# Approximate values from a learned model for possibly hypothetical materials (not simulated directly)

We ran ML-r2SCAN meta-GGA on AlZr3Si4 (Pm-3m) and found that its phonon-limited resistivity at 300 K is 23 μΩ cm.
We ran ML-r²SCAN+rVV10 on Fm-3m Au(111) on Fm-3m Al(111), fit 2 (remark: this method failed a lab check) and found that its work of separation is 2.6 J/m².
We ran ML-r²SCAN+rVV10 on Ga5SnSb3Te (P1) and found that its bulk modulus is 52 GPa.
We ran ML-r2SCAN meta-GGA on the (0001) ZrC surface (P3̄m1) and found that its work function is 4.0 eV.
When the interface of Ga₀.₈₁₂₅Al₀.₁₈₇₅Sb with AlSb₀.₄₃₇₅As₀.₅₆₂₅, strained to GaAs (001) is calculated with ML-HSE06 + spin-orbit coupling (remark: this method failed a lab check), the electron barrier from the first layer into the second is -0.1 eV.
We ran ML-r2SCAN meta-GGA on the (11-1) surface of YMg2Co (C2/c) and found that its work function is 3.2 eV.
We ran ML-r²SCAN+rVV10 on CsGe4Se3Br9 (Fmm2) (remark: without LO-TO splitting) and found that its top optical phonon is 305 cm-1.
We ran ML-r2SCAN meta-GGA on Ba₂Cu₃ZnF₁₄ (P1̄) and found that its mean electron mass is 14 m_e.
We ran ML-r²SCAN+rVV10 on Cd3FeCo2Sb12 (P21) and found that its shear modulus is 40 GPa.
When an Y₃Lu/ZrO₂ gate stack is calculated with ML-r2SCAN meta-GGA (remark: a learned potential made the glass), the unrelaxed work of separation is 4.9 J/m².
We ran ML-r²SCAN+rVV10 on the (1 1 2) Ag₂Ba₇S₈ surface (I4̄m2) and found that its surface energy is 0.6 J/m2.
When amorphous Te₀.₆₁Sr₀.₂La₀.₁₃Sc₀.₀₆O₁.₇ is calculated with ML-r2SCAN meta-GGA (remark: a learned potential made the glass), the formation energy is -2.1 eV/atom.